ML estimates for possibly hypothetical materials (not simulated directly):

ML-r²SCAN + spin-orbit coupling run on Ba3O6Y2 (I4/mmm, tetragonal) finished: spin-splitting energy ΔE (VB) = 0.00 meV
ML-r2SCAN meta-GGA run on Zr10Sc2Ni3Sn2 (R3m) finished: maximum local spin magnetic moment μ_spin within a sphere = 0.29 Bohr magnetons